Properties predicted by machine learning for possibly hypothetical materials.

formula	theory	unrelaxed work of separation [J/m²]
monolayer GaTe on Cd(10-10)	ML-r²SCAN+rVV10	0.32
single-layer SnS in contact with RuO2 (110)	ML-r²SCAN+rVV10	1.90
single-layer GaTe in contact with Ti (0001)	ML-r²SCAN+rVV10	1.76
single-layer Sb2Te3 in contact with Ag (100)	ML-r²SCAN+rVV10	0.85
single-layer BiOBr in contact with NbSe2	ML-r²SCAN+rVV10	0.23
single-layer TiS3 in contact with Sn (101)	ML-r²SCAN+rVV10	0.43
single-layer WSSe (S side down) in contact with Os (10-10)	ML-r²SCAN+rVV10	1.57
single-layer WSi2N4 in contact with ZrC (100)	ML-r²SCAN+rVV10	0.38
monolayer TiS3 on Co(0001)	ML-r²SCAN+rVV10	2.47
single-layer BiOBr in contact with Zr (0001)	ML-r²SCAN+rVV10	1.59
single-layer WSi2N4 in contact with Sn (101)	ML-r²SCAN+rVV10	0.29
single-layer SnO in contact with NbC (100)	ML-r²SCAN+rVV10	0.66
single-layer PtS2 in contact with NiSi2 (111)	ML-r²SCAN+rVV10	0.73
monolayer PtS2 on Mg(0001)	ML-r²SCAN+rVV10	2.00
single-layer MoSSe (S side down) in contact with Rh (110)	ML-r²SCAN+rVV10	1.83
monolayer MoSSe (S side down) on NbN(100)	ML-r²SCAN+rVV10	1.33